Estimates from a network trained on simulations for materials that may not exist (not first-principles results).

We ran ML-r2SCAN+rVV10 on glassy 91.9ZrO2·8.1Y2O3 (remark: a learned potential made the glass) and found that its dens. is 5.48 g/cm³. We ran ML-r2SCAN+rVV10 on amorphous Te59Ba26Ti15 oxide (remark: a learned potential made the glass) and found that its ΔEf is -1.95 eV/atom.